# Properties predicted by machine learning for materials that may not exist (not first-principles results)

amorphous Se79Sc16Al5 oxynitride with 26% N / ML-r2SCAN meta-GGA (remark: a learned potential made the glass) / ΔEf: -1.53 eV/atom
amorphous 50.7SiO2-24.6La2O3-18.7Sc2O3-6Y2O3 (mol%) / ML-r2SCAN meta-GGA (remark: a learned potential made the glass) / ΔEf: -3.47 eV/atom
amorphous Sc46Y32Si22 oxide / ML-r2SCAN meta-GGA (remark: a learned potential made the glass) / ΔEf: -3.47 eV/atom
amorphous Si18S69Se13 / ML-r²SCAN+D3 (remark: a learned potential made the glass) / ΔEf: -0.27 eV/atom
amorphous Si0.94Ti0.06O1.381N0.413 / ML-r2SCAN meta-GGA (remark: a learned potential made the glass) / ΔEf: -2.41 eV/atom
amorphous As17Ge6Se46S31 / ML-r²SCAN+D3 (remark: a learned potential made the glass) / ΔEf: -0.02 eV/atom
amorphous Ga15Ge12Si13Se44Te16 / ML-r²SCAN+D3 (remark: a learned potential made the glass) / ΔEf: -0.30 eV/atom
amorphous As22Ge9Te14Se55 / ML-r²SCAN+D3 (remark: a learned potential made the glass) / ΔEf: -0.04 eV/atom
amorphous Sb38S52Te10 / ML-r²SCAN+D3 (remark: a learned potential made the glass) / ΔEf: -0.18 eV/atom
amorphous 61Ga2O3-39Al2O3 (mol%) / ML-r2SCAN meta-GGA (remark: a learned potential made the glass) / ΔEf: -2.58 eV/atom
amorphous Si0.74La0.26O1.269N0.401 / ML-r2SCAN meta-GGA (remark: a learned potential made the glass) / ΔEf: -2.64 eV/atom
amorphous Y0.5Si0.41Ti0.09O1.407N0.229 / ML-r2SCAN meta-GGA (remark: a learned potential made the glass) / ΔEf: -3.12 eV/atom
amorphous Si0.9Sr0.1O1.114N0.524 / ML-r2SCAN meta-GGA (remark: a learned potential made the glass) / ΔEf: -2.27 eV/atom
amorphous Ga34Ge7Si13Sb28Se18 / ML-r²SCAN+D3 (remark: a learned potential made the glass) / ΔEf: -0.18 eV/atom
amorphous As41Si59 / ML-r²SCAN+D3 (remark: a learned potential made the glass) / ΔEf: -0.29 eV/atom
amorphous Sb21Si17Se48S14 / ML-r²SCAN+D3 (remark: a learned potential made the glass) / ΔEf: -0.33 eV/atom